Surrogate-model predictions

Pnma NdScO3(100) on F-43m SiGe(110) | ML-r²SCAN+rVV10 | work of separation W_sep: 1.9 J/m2